Machine-learning estimates, not calculations

| Crystal | Method | Remark | Interfacial work of separation [J/m2] |
|---|---|---|---|
| 4H SiC(0001)A grown on NaRhO2(0001) (R-3m) | surrogate r2SCAN+rVV10 | - | 1.1 |
| Al(110) (Fm-3m) grown on CuCl(110) (F-43m) | surrogate r2SCAN+rVV10 | this method failed a lab check: work of separation | 1.3 |
| NbGe2(10-10) (P6_222) grown on ZnSe(110) (F-43m) | surrogate r2SCAN+rVV10 | this method failed a lab check: work of separation | 1.1 |
| P6/mmm LaGa2(10-12) on Cmcm YGe3(010) | surrogate r2SCAN+rVV10 | - | 2.3 |
| SiC(100) (F-43m) grown on BN(0001) (P6_3/mmc) | surrogate r2SCAN+rVV10 | - | 1.3 |
| TiRu(111) (Pm-3m) grown on RbLaS2(0001) (R-3m) | surrogate r2SCAN+rVV10 | this method failed a lab check: work of separation | 0.5 |
| Ir2Si(100) (Pnma) grown on Hf3Ge2(110) (P4/mbm) | surrogate r2SCAN+rVV10 | - | 5.2 |
| TaC(100) (Fm-3m) grown on MnO2(101) (P4_2/mnm) | surrogate r2SCAN+rVV10 | this method failed a lab check: work of separation | 2.3 |
| Na(110) (Im-3m) grown on SrGa4(103) (I4/mmm) | surrogate r2SCAN+rVV10 | - | 0.9 |
| Fm-3m ZrC(100) on Ccce AuSn4(110) | surrogate r2SCAN+rVV10 | - | 1.8 |
| BaAg2(121) (Imma) grown on HoHg(110) (Pm-3m) | surrogate r2SCAN+rVV10 | - | 1.5 |
| Pm-3n Nb3Sn(111) on Fm-3m LuS(100) | surrogate r2SCAN+rVV10 | - | 2.2 |